Values estimated by a neural network for possibly hypothetical materials (not simulated directly):

ML-r2SCANh run on monoclinic ordered CoI0.5Br2.5 [C2] finished: static k value = 7
ML-DFT (r2SCAN) run on monoclinic KSmP2S6 [P21] finished: static k value = 8
ML-r2SCAN and r2SCAN+rVV10 run on orthorhombic Rb2As3 [Fmmm] finished: static k value = 8
ML-r2SCAN+U and HSE06 run on monoclinic Y2NiPtO6 [P21/c] finished: static k value = 15
ML-r2SCAN and PBEsol+U run on Er9InGa2Ge3S21 [Cc] finished: static k value = 20
ML-DFT (r2SCAN) run on orthorhombic sodium fluoborate [Pnma] finished: static k value = 5.0
ML-r2SCAN and PBEsol+U run on MnThTe3 [Cmcm] finished: static k value = 30
ML-DFT (r2SCAN) run on Y2Cd2Cu6Te6SeS [Pmm2] finished: static k value = 14
ML-DFT (r2SCAN) run on triclinic C26H34N2O4S4 [P-1] finished: static k value = 4.0
ML-DFT (r2SCAN) run on monoclinic GdY3O6 [C2] finished: static k value = 13
ML-r2SCAN and r2SCAN+rVV10 run on monoclinic K6Ca5Sn6PbSe15 [P21] finished: static k value = 21
ML-DFT (r2SCAN) run on YScAl2O6 [Pmn21] finished: static k value = 18
ML-DFT (r2SCAN) run on AgGaTeS [I212121] finished: static k value = 11
ML-r2SCAN+U and HSE06 run on Ca3Fe2(SeO3)6 [R-3c] finished: static k value = 9
ML-r2SCAN and r2SCAN+rVV10 run on orthorhombic Sr2CrInSe5 [Cmc21] finished: static k value = 15
ML-r2SCAN and r2SCAN+rVV10 run on orthorhombic CuC6N2H4SeCl [Ima2] finished: static k value = 5.7